Estimates for ideal, clean interfaces

Q: What does estimated r2SCAN+rVV10 give for SrF₂(111) (fluorite structure) covered by Al₃Sc(111) (remark: this method failed a lab check: a work of adhesion's change between two substrates)?
A: The reversible work per unit area to separate the interface into two free surfaces is 0.4 J m⁻².